Learned estimates of DFT results for real and hypothetical materials:

La4CoCu12Pd [R-3m] by ML-r²SCAN => electronic DOS at the Fermi energy 0.513 per eV per atom
SrCrS3 [Pnma] by ML-r²SCAN => electronic DOS at the Fermi energy 0.408 per eV per atom
tetragonal Ca2AuMg [#123] by ML-r²SCAN => electronic DOS at the Fermi energy 0.72 per eV per atom
orthorhombic BaMg13Ga6Rh2 [#52] by ML-r²SCAN => electronic DOS at the Fermi energy 0.374 per eV per atom
tetragonal Sr8ZnRh3Se16 [#121] by ML-r²SCAN => electronic DOS at the Fermi energy 0.328 per eV per atom
monoclinic Ba8IrPt2Ag [#10] by ML-r²SCAN => electronic DOS at the Fermi energy 0.392 per eV per atom
orthorhombic CoPtAs6 [#69] by ML-r²SCAN => electronic DOS at the Fermi energy 0.410 per eV per atom
rhombohedral V5Ga2C3 [#166] by ML-r²SCAN => electronic DOS at the Fermi energy 0.504 per eV per atom
Y2MnRh4P3 [P-4m2] by ML-r²SCAN => electronic DOS at the Fermi energy 0.451 per eV per atom
orthorhombic ScNiGa3 [#62] by ML-r²SCAN => electronic DOS at the Fermi energy 0.395 per eV per atom
K40Y16InGa7 [Pmc21] by ML-r²SCAN => electronic DOS at the Fermi energy 0.549 per eV per atom
orthorhombic CaLa4MnN6 [#38] by ML-r²SCAN => electronic DOS at the Fermi energy 0.116 per eV per atom
monoclinic La18CuAg2Rh9 [#6] by ML-r²SCAN => electronic DOS at the Fermi energy 0.77 per eV per atom
Ir2Al5 [P63/mmc] by ML-r²SCAN => electronic DOS at the Fermi energy 0.092 per eV per atom
orthorhombic Sr2CoZnIn4 [#38] by ML-r²SCAN => electronic DOS at the Fermi energy 0.444 per eV per atom
cubic Mg6Ta3Nb7RhO3 [#215] by ML-r²SCAN => electronic DOS at the Fermi energy 0.570 per eV per atom
monoclinic Sr2Nb2Fe12Ni3Ir17 [#12] by ML-r²SCAN => electronic DOS at the Fermi energy 0.588 per eV per atom
hexagonal Nb4SiGa2Ge [#187] by ML-r²SCAN => electronic DOS at the Fermi energy 0.399 per eV per atom
CaHf4Pd5 [P4/mmm] by ML-r²SCAN => electronic DOS at the Fermi energy 0.686 per eV per atom
hexagonal Ba5CdPb3 [#193] by ML-r²SCAN => electronic DOS at the Fermi energy 0.79 per eV per atom
rhombohedral Ta6Ga2BiP [#166] by ML-r²SCAN => electronic DOS at the Fermi energy 0.389 per eV per atom
rhombohedral Ac4Lu4P3N3 [#160] by ML-r²SCAN => electronic DOS at the Fermi energy 0.383 per eV per atom
Ca2ScAlN [P4/mmm] by ML-r²SCAN => electronic DOS at the Fermi energy 0.523 per eV per atom
monoclinic CsAu2In2 [#12] by ML-r²SCAN => electronic DOS at the Fermi energy 0.378 per eV per atom